# Learned estimates of DFT results for real and hypothetical materials

InK6Li3P4 (No. 2), point defect Zn_In, in the growth that favours it most | ML-r2SCAN with HSE06 band edges (remark: further charges may be stable) | defect formation energy with EF halfway between the VBM and CBM 0.28 eV
ordered BeSn0.5Si0.5P2 (No. 82), point defect V_Be, in the growth that favours it most | ML-r2SCAN with HSE06 band edges (remark: further charges may be stable) | defect formation energy with EF halfway between the VBM and CBM 2.30 eV
Ba3As14 (P21/c), Zn on As's site, in the growth that favours it most | ML-r2SCAN+rVV10 with HSE06 band edges (remark: further charges may be stable) | defect formation energy with EF halfway between the VBM and CBM 1.10 eV
HfSe2 (No. 164), point defect Br_Se, in the growth that favours it most | ML-r2SCAN+rVV10 with HSE06 band edges (remark: further charges may be stable) | defect formation energy with EF halfway between the VBM and CBM -0.37 eV